Properties predicted by machine learning for known or invented materials.

When Hf solute in Rh at 550 K is calculated with ML-DFT (r2SCAN), the ΔG<sub>seg</sub> at grain boundaries is -0.36 eV.

When the (112) facet of La<sub>2</sub>Pd<sub>3</sub>PtAs<sub>4</sub> [#115] is calculated with ML-DFT (r2SCAN), the E<sub>ads</sub>(H) from r2SCAN is -0.21 eV.

When Li12Ga3Si4 [I-43d] is calculated with ML-r2SCAN, from the Fermi surface, the mean plasma frequency is 2.66 eV.

When CdSe/ZnSe<sub>0.1875</sub>Te<sub>0.8125</sub>, (110) orientation, at the in-plane lattice constant of InAs<sub>0.5</sub>P<sub>0.5</sub> is calculated with ML-HSE06 with spin–orbit coupling (remark: this method failed a lab check), the conduction-band edge of the second layer above that of the first layer is 1.17 eV.

When In<sub>0.4375</sub>Ga<sub>0.5625</sub>As/In<sub>0.5</sub>Al<sub>0.5</sub>As<sub>0.625</sub>Sb<sub>0.375</sub>, (001) orientation, at the in-plane lattice constant of In<sub>0.5</sub>Al<sub>0.5</sub>As is calculated with ML-HSE06 with spin–orbit coupling (remark: this method failed a lab check), the conduction-band edge of the second layer above that of the first layer is 0.66 eV.

When ML ZrS<sub>3</sub> in contact with IrTe<sub>2</sub> is calculated with ML-r2SCAN+rVV10 with HSE06 band edges (remark: this method failed a lab check), the Schottky barrier height for electrons is 0.43 eV.

When a C<sub>As</sub> center in ZnAs<sub>2</sub> [#96] is calculated with ML-hybrid DFT (HSE06) (remark: further charges may be stable), the acceptor level (0/-) above E<sub>v</sub> is 0.17 eV.

We ran an ML model of a learned potential on a-Ge<sub>24</sub>As<sub>31</sub>Se<sub>45</sub> and found that its mass density ρ<sub>m</sub> is 4.34 g/cc.